Estimates, from a fitted model

For each compound: ML-estimated bandgap [electronvolts]; ML-estimated Debye temperature [K]
Ag2HgGeS4 | 1.82 204
Ag2NaSbS4 | 2.20 189
RuAs0.96In0.04S (P21/c, No. 14) | 1.05 474
Al4Si0.63Ge0.37C4 | 2.39 777
Y0.97Pr0.03PO4 | 8.47 555
RuBr1.5Cl1.5 | 1.25 155
GeS0.65Se0.35 (Pnma, No. 62) | 1.42 249
K3ZnB5O10 | 4.22 378